Estimates, from a fitted model

# ML-estimated band gap [eV]; ML-estimated Debye θ [kelvin]; ML-estimated melting point T_m [K]; ML-estimated formation enthalpy [eV/atom]
Sn0.15Ge0.85Se | 1.04, 208, 783, -0.30
K₃ErFe₆P₂O₁₇ | 2.29, 442, 1433, -2.3
AgAl₀.₈₃Ga₀.₁₇Te₂ | 2.01, 184, 1084, -0.41
Sc₂ZrTe₅ | 0.23, 213, 1616, -1.3
K₂Pt₀.₃Pd₀.₇Br₆ | 1.56, 137, 700, -1.1
LaGeGaO₅ (P3₁) | 4.98, 435, 1794, -2.7
MnZnIn2S5 | 2.35, 253, 1340, -0.9
LiMgH₃ | 4.89, 754, 857, -0.32
GeSe₀.₂O₁.₈ (C2/c) | 3.76, 358, 1283, -1.8
Be₀.₅Zn₀.₅O | 5.19, 647, 2000, -2.4
Ba2PS5As | 2.61, 222, 1168, -1.3
Bi₂Te₂.₀₁S₀.₉₉ | 0.26, 171, 905, -0.22
AgSn₀.₁Sb₀.₉Se₂ (Fm3̄m) | 0.79, 177, 865, -0.22
Cs4Mn2AuF16 | 2.26, 158, 661, -2.5
Y₂TeS₂.₄O₃.₆ | 2.55, 294, 1301, -2.3
Dy2Pt2O7 | 2.02, 403, 2047, -2.2